Task: estimate the ML-r2SCAN+rVV10 result for a-Hf13.9Zr12.2Y8.7O65.2 (remark: a learned potential made the glass).
Answer: density 7.0 g/cm³

Q: What does ML-r2SCAN with HSE06's shift give for a-Si–La–B–O–N (24.7 at.% Si, 12.1 at.% La, 3.6 at.% B, 32.8 at.% O and 26.8 at.% N) (remark: a learned potential made the glass; this method failed a lab check)?
A: The estimated Tauc gap is 4.5 eV.